Surrogate-model predictions for possibly hypothetical materials (not first-principles results)

Calculations on AgBi6Te5 (C2/m, no. 12) with ML-r2SCAN+rVV10 yield an unscreened plasma frequency of 4.91 eV. Calculations on the (111) surface of YTbO3 (Ibca) (from the bulk band edges) with ML-DFT-r2SCAN (remark: 4f levels left out) yield an ionization potential of 6.06 eV. With ML-r2SCAN+rVV10, we obtain for monolayer SnO on PtTe2 an unrelaxed interfacial cleavage energy of 0.22 J m-2. With ML-DFT-HSE06, we obtain for chloraluminite (AlCl3·6H2O) (remark: without LO-TO splitting) a highest Γ-point phonon frequency of 3775 cm-1. With ML-HSE06 on a learned potential's paths, we obtain for interstitial Ga (Ga_i) diffusion in Ag3GaO5Si (P3, no. 143) (ion charge: 3, path: the easiest) a migration energy of 0.70 eV. With ML-r2SCAN with HSE06's shift, we obtain for amorphous As46Ga9Se45 (remark: a learned potential made the glass; this method failed a lab check) a predicted E_Tauc of 1.30 eV. Calculations on amorphous zirconia with a largely disordered Pb3Ti metal gate, with 2 O/nm² at the interface with ML-DFT-r2SCAN (remark: a learned potential made the glass; this method failed a lab check) yield an effective work function (EWF) of 3.88 eV. With ML-DFT-r2SCAN, we obtain for Vac_Au^0 in AuSr (Pm, no. 6) (under gold-rich conditions) a formation energy E_f of 1.60 eV. With ML-r2SCAN+rVV10, we obtain for arsenic(0001)/1L-PtTe2 an unrelaxed interfacial cleavage energy of 0.30 J m-2. Calculations on IrRu2W (C2/m, no. 12) with ML-DFT-r2SCAN (remark: without LO-TO splitting) yield a highest Γ-point phonon frequency of 226 cm-1. With ML-r2SCAN+rVV10, we obtain for amorphous Al13As24S50Se13 (remark: a learned potential made the glass) a formation energy per atom of -0.34 eV/atom. With ML-DFT-r2SCAN, we obtain for AlCo5MoRu5 (F-43m) a formation energy from the elements of 0.03 eV/atom. With ML-DFT-r2SCAN, we obtain for a neutral Al vacancy in Sc3MgAl3Si2 (P-62m) (Al-rich) a formation energy E_f of 1.14 eV. With ML-DFT-r2SCAN, we obtain for N2Na2O5(120) (Pmn21, no. 31) an ionization potential of 5.91 eV. With ML-r2SCAN+rVV10, we obtain for the calcium oxide (100)/AlInP2(112) [zincblende (110)] interface, lattice match 2 (remark: this method failed a lab check) a work of separation per unit area of 0.69 J m-2. Calculations on the β-Al0.25In0.5Ga1.25O3/β-Al0.75In0.25GaO3 interface, coherently strained to (010)-oriented β-AlIn0.25Ga0.75O3 with an ML model of a dielectric-dependent hybrid with spin–orbit coupling (remark: this method failed a lab check) yield a conduction band offset of β-Al0.75In0.25GaO3 with respect to β-Al0.25In0.5Ga1.25O3 of 0.85 eV. Calculations on La3O4 (I-43d, no. 220) with ML-DFT-r2SCAN yield a predicted band gap of 0.00 eV. With ML-DFT-HSE06, we obtain for Ti7GeO16 (Cm) a predicted band gap of 3.80 eV. Calculations on KO2Sc (R-3m, no. 166) with ML-DFT-r2SCAN yield a CBM effective mass of 0.94 m_0. Calculations on ordered MgTe0.2Se0.4S0.4 (Pca21, no. 29) with ML-r2SCAN+rVV10 yield a CBM effective mass of 0.253 m_0. With ML-DFT-r2SCAN, we obtain for the (101) surface of TaV3ReRuPt2 (Pm) a specific surface energy of 2.72 J m-2. With ML-r2SCAN+rVV10, we obtain for BaH17C16BrO8 (P21/c, no. 14) a bulk modulus of 18.2 GPa. Calculations on GaLa10Ru2Si3 (P-62m, no. 189) with ML-DFT-r2SCAN yield an unscreened plasma frequency of 1.71 eV. With ML-HSE06 with spin–orbit coupling, we obtain for the CdSTe (Te fraction 0.125)/Zn0.25Cd0.3125Mg0.4375S0.75Se0.25 interface, coherently strained to (001)-oriented InP (remark: this method failed a lab check) a conduction band offset of Zn0.25Cd0.3125Mg0.4375S0.75Se0.25 with respect to CdS0.875Te0.125 of 0.70 eV. Calculations on interstitial Ca (Ca_i) diffusion in CaS (P42/m, no. 84) (ion charge: 2, path: the easiest) with ML-HSE06 on a learned potential's paths yield a migration energy of 0.61 eV. With ML-DFT-r2SCAN, we obtain for the (013) surface of Mg3Ti14Al7Fe21Au2 (Immm) a DFT-r2SCAN adsorption energy of atomic fluorine of -2.31 eV. Calculations on a single Al ↔ Ti site swap in AlTi3 (I4/mmm, no. 139) (charge: 0) with ML-DFT-r2SCAN yield an E_f (close antisite pair) of 0.71 eV. With ML-r2SCAN+rVV10 with HSE06 band edges, we obtain for the magnesium aluminate (100)/aluminum phosphide (110) heterojunction a valence band offset of MgAl2O4 with respect to AlP of -3.28 eV. Calculations on amorphous Si0.62Mg0.38OxNy (N/(N+O) = 0.5) with ML-r2SCAN+rVV10 (remark: a learned potential made the glass) yield a mass density ρm of 2.88 g/cm3. Calculations on Au34Pt4Sc9Y (Pmm2, no. 25) with ML-DFT-r2SCAN yield a bulk modulus of 143 GPa. Calculations on Al_i in Bi10Mo3O24 (C2, no. 5) with an ML model of the study of a defect (r2SCAN, against HSE06's band edges, with one trapped carrier's self-interaction removed) (remark: further charges may be stable) yield an E_form (mid-gap Fermi level, growth conditions favoring the defect) of 1.13 eV. Calculations on ruthenium(10-11)/1L-InSe with ML-r2SCAN+rVV10 with HSE06 band edges (remark: this method failed a lab check) yield an n-type Schottky barrier of 0.98 eV.